Machine-learning estimates, not calculations

1. ZrN (Fm-3m), migration of interstitial B, rock-salt: ML-r2SCAN migration energy 1.97 eV
2. SiGe (F-43m), migration of interstitial Be, ordered zinc-blende, charge 0: ML-predicted r2SCAN migration energy 0.68 eV
3. ZnSe (F-43m), interstitial Hf diffusion, zinc-blende, charge +2: ML-predicted r2SCAN energy barrier for diffusion (excluding formation) 1.47 eV
4. SrTiO3, substitutional F on the O sublattice diffusing with a O vacancy, q = +1, tetragonal: surrogate r2SCAN migration barrier 1.9 eV